Estimates, from a fitted model

Columns: ML-estimated highest optical phonon frequency [wavenumbers]; ML-estimated volume per atom V₀ [Å³]; ML-estimated shear modulus [GPa]; ML-estimated temperature of fusion [kelvin]
Y1.75In0.25O3 = 633 14.5 65 2415
HfK2Cl6 = 330 28 8 1015
V6Co2O15 = 964 12.2 40 1455
Pm-3m TiW3C4 = 724 10.3 230 3096
La4Si3 = 289 28 29 1605
K7Li6Sc3Pd2F30 = 619 13.9 21 900
In2TeO6 = 772 12.0 75 1829
P4/nmm AgCaBrO = 478 20 19 1279
phosphorus(V) chloride (C2/m) = 608 28 4.5 256
CuCTeGe = 1051 20 22 912
R-3 ZnP2N4 = 1147 10.4 100 1448
Na8Zn3Hg2As6 = 241 23 17 992
CaEu4Fe2P4O18 = 1042 12.6 51 1492
Si3Sb2O9 = 1079 14.0 37 1194
Mn3GaP3O15 = 1130 11.7 50 1269
MgH5ClO3 = 3816 10.5 15 645
CsTl0.9Cl2.85Br0.15 = 290 34 7.0 679
GdCr3N4O12 = 1313 12.1 33 1004
P63/mmc LiK2Sb = 417 34 9 965
Fe7Ge = 311 12.1 69 1469
MgH2SeS5 = 1803 19.2 12 500
Mn2BeO4 = 855 9.7 73 1770
I9Sb2Tl3 = 150 41 7.6 641
Ni3Os = 266 11.7 110 1736
molybdenum(IV) chloride = 446 24 9 557
Ag2Cu3Ti4O12 = 743 10.6 67 1574
Na0.33V1.94P0.06O5 = 1075 12.8 33 1090
SrPBr = 376 27 20 1177
PdSe0.76Te1.24 = 208 22 22 969
NaMgVF8 = 771 13.5 20 727
Na3Co2B3N6 = 1673 12.6 31 1120
Co2Sn3Se3 = 280 21 53 1145